Surrogate-model predictions

Compound & Space group & Case & Method & Remark & Result \\
\hline
bixbyite In2O3 & Ia-3 & nearest-neighbour configuration of F substituting for O and the Re_In substitutional defect & ML-predicted HSE06 & shallow levels aren't counted & transition level below conduction band (+5/+4) 1.61 eV \\
sphalerite (ZnS) & - & chlorine atom at an interstitial site beside beryllium replacing a zinc atom & ML-estimated HSE06 & shallow levels aren't counted & +1/0 level below the conduction band minimum 2.23 eV \\
beta-Si3N4 & - & first-neighbour pair formed by substitutional Cd on the Si site and Hf occupying one Si site & ML-HSE06 & shallow levels aren't counted & CBM-referenced depth of ε(-1/-2) 4.06 eV \\
4H-SiC & P63mc & complex of a F_i interstitial and a Fe_i interstitial & ML-HSE06 & shallow levels aren't counted & ε(+2/+1) measured down from the conduction band edge 2.97 eV \\
wurtzite GaN & P63mc & first-neighbour pair formed by the V_Ga defect and a single Li atom replacing Ga & estimated HSE06 & shallow levels aren't counted & depth of the 0/-1 level below the CBM 1.93 eV \\
rutile SnO2 & - & single Cr interstitial and one K atom in an interstitial position side by side & estimated HSE06 & shallow levels aren't counted & CBM-referenced depth of ε(+4/+3) 1.72 eV \\
diamond-cubic Ge & Fd-3m & Pt on Ge's site next to Sb on Ge's site & ML-predicted HSE06 & shallow levels aren't counted & transition level below conduction band (+1/0) 0.53 eV \\
ceria (CeO2) & Fm-3m & Re_Ce-N_i complex & ML-estimated HSE06 & shallow levels aren't counted & +1/0 level below the conduction band minimum 0.67 eV \\
monoclinic ZrO2 & - & one Sr atom in place of a host Zr atom as a nearest neighbour of Se at a site normally held by O & ML-estimated HSE06 & shallow levels aren't counted & +2/0 level below the conduction band minimum 3.7 eV \\
zinc-blende GaAs & - & C_As-Cl_i pair & surrogate HSE06 & shallow levels aren't counted & transition level below conduction band (0/-1) 0.18 eV \\
crystalline InGaZnO4, with Ga and Zn ordered in rows & - & complex of Ba at a Zn site and Sn in place of one Ga atom & ML-HSE06 & shallow levels aren't counted & E_C − ε(+2/+1) 2.74 eV \\
zinc-blende SiGe & - & Ag on Ge's site next to Pd on Si's site, an ordered alloy & estimated HSE06 & shallow levels aren't counted & E_C − ε(+1/0) 0.99 eV \\
zinc-blende GaP & - & Mg on Ga's site next to a vacancy of Ga & ML-predicted HSE06 & shallow levels aren't counted & -1/-2 thermodynamic level below the CBM 1.42 eV \\
ZrSiO4 & I41/amd & Zn on the Zr sublattice next to Be at a site normally held by Si & ML-estimated HSE06 & shallow levels aren't counted & +1/0 thermodynamic level below the CBM 6 eV \\
cubic BN & - & Ga on B's site next to Li on B's site & surrogate HSE06 & shallow levels aren't counted & transition level below conduction band (+1/0) 5.54 eV \\
Si-I & - & vanadium at an interstitial site neighboring F at an interstitial site & ML-estimated DFT-HSE06 & shallow levels aren't counted & E_CBM - E(2+/1+) 1.09 eV \\